Estimated by a model fitted to DFT

| formula | theory | remark | ideal work of separation [J/m²] |
|---|---|---|---|
| Pd2Si(10-10) [P-62m]/ZnGeAs2(110) [I-42d] | ML-estimated r2SCAN+rVV10 | this method failed a lab check: work of separation | 1.8 |
| matlockite-structured LaOBr(001) covered by Ga(010) | ML-estimated r2SCAN+rVV10 | this method failed a lab check: a work of adhesion's change between two substrates | 0.3 |
| CaF2(111) [Fm-3m]/GeSe(100) [Pnma] | ML-estimated r2SCAN+rVV10 | - | 0.3 |
| BaSnF6(10-10) [R-3]/Ga2O3(01-12) [R-3c] | ML-estimated r2SCAN+rVV10 | - | 0.7 |
| P63/mmc Co(0001) on I4/mmm Pt2Si(112) | ML-estimated r2SCAN+rVV10 | - | 3.8 |
| ZrGe(010) [Pnma]/Rh2P(111) [Fm-3m] | ML-estimated r2SCAN+rVV10 | - | 3.1 |
| Pm-3m TiRe(100) on Fm-3m Li3Sb(100) | ML-estimated r2SCAN+rVV10 | this method failed a lab check: work of separation | 2.3 |
| P4/mmm FePt(001) on Fm-3m MgS(100) | ML-estimated r2SCAN+rVV10 | this method failed a lab check: work of separation | 1.4 |
| orthorhombic perovskite-structured LaScO3(010) covered by Zr(0001) | ML-estimated r2SCAN+rVV10 | this method failed a lab check: a work of adhesion's change between two substrates | 2.2 |
| Fm-3m HoS(100) on I41/a SrMoO4(001) | ML-estimated r2SCAN+rVV10 | this method failed a lab check: work of separation | 1.4 |
| Nb3Sn(100) [Pm-3n]/Ni3Sn4(100) [C2/m] | ML-estimated r2SCAN+rVV10 | - | 3.6 |
| Pb(111) on TaN-ended TaN(11−21) (ε-TaN structure) | ML-estimated r2SCAN+rVV10 | this method has passed no lab check, and failed one on pairs that react | 1.6 |
| NiAl(110) [Pm-3m]/LiB3O5(100) [Pna21] | ML-estimated r2SCAN+rVV10 | this method failed a lab check: work of separation | 0.9 |
| NbPd3(001) [I4/mmm]/InSb(110) [F-43m] | ML-estimated r2SCAN+rVV10 | this method failed a lab check: work of separation | 2.3 |
| Ti3Al(0001) [P63/mmc]/MnPS3(001) [C2/m] | ML-estimated r2SCAN+rVV10 | this method failed a lab check: work of separation | 2.7 |
| Fm-3m HfC(100) on P63/m PrBr3(11-20) | ML-estimated r2SCAN+rVV10 | this method failed a lab check: work of separation | 0.3 |
| Li(100) [Im-3m]/Gd2Ti2O7(110) [Fd-3m] | ML-estimated r2SCAN+rVV10 | this method failed a lab check: work of separation | 1.1 |
| Pbcn FeAl3Si2(001) on I-42d CdSnAs2(100) | ML-estimated r2SCAN+rVV10 | this method failed a lab check: work of separation | 1.7 |
| NiSi(111) [Pnma]/TmMg(110) [Pm-3m] | ML-estimated r2SCAN+rVV10 | - | 3.4 |
| ZrB2(10-11) [P6/mmm]/SiC2N4(111) [Pn-3m] | ML-estimated r2SCAN+rVV10 | this method failed a lab check: work of separation | 1.8 |
| Pa(110) [I4/mmm]/SnO2(101) [P42/mnm] | ML-estimated r2SCAN+rVV10 | this method failed a lab check: work of separation | 6.5 |
| P63/mmc Ru(0001) on Pnnm Bi2O2S(021) | ML-estimated r2SCAN+rVV10 | this method failed a lab check: work of separation | 1.6 |
| MoO2(001) [P42/mnm]/PtGe(001) [Pnma] | ML-estimated r2SCAN+rVV10 | - | 1.5 |
| Ti3AlN(111) [Pm-3m]/Lu(0001) [P63/mmc] | ML-estimated r2SCAN+rVV10 | - | 3.4 |
| NdSe(100) [Fm-3m]/HgCdTe2(001) [P-4m2] [zincblende (100)] | ML-estimated r2SCAN+rVV10 | this method failed a lab check: work of separation | 0.9 |
| Au(111) [Fm-3m]/SnSb2Te4(0001) [R-3m] | ML-estimated r2SCAN+rVV10 | this method failed a lab check: work of separation | 0.8 |
| NaF(100) [Fm-3m]/ThSe2(001) [Pnma] | ML-estimated r2SCAN+rVV10 | - | 0.7 |
| Bi(0001) [R-3m]/CdBr2(0001) [P63mc] [4H polytype] | ML-estimated r2SCAN+rVV10 | this method failed a lab check: work of separation | 0.2 |
| AgBr(100) [Fm-3m]/SnF3(100) [Fm-3m] | ML-estimated r2SCAN+rVV10 | - | 0.3 |
| CoGe(001) [C2/m]/Zr5Te6(10-11) [P-3m1] | ML-estimated r2SCAN+rVV10 | - | 2 |
| P63/mmc Ti3AlC2(0001) on P63/mmc Co(10-10) | ML-estimated r2SCAN+rVV10 | - | 4.8 |
| TiGa3(001) [I4/mmm]/HfN(100) [Fm-3m] | ML-estimated r2SCAN+rVV10 | - | 2.2 |